C6H3Na2Br3O7 in P21, no. 4
functional: ML-r2SCAN+rVV10
shear modulus: 10.7 GPa